Properties predicted by machine learning for real and hypothetical materials

Calculations on the Na (110)/Sc2O3 (110) (bixbyite structure) interface with ML-r2SCAN+rVV10 with HSE06 band edges yield an n-type Schottky barrier height of 1.24 eV.
Calculations on Yb2As6C7 in P-3m1 with ML-r2SCAN yield a shear modulus μ of 38.4 GPa.
Calculations on AlSi4C4N in Pmn21 with ML-r2SCAN yield a r2SCAN high-frequency relative permittivity of 6.25.
Calculations on Cs2KInF6 in Fm-3m with ML-r2SCAN yield a shear modulus μ of 17.3 GPa.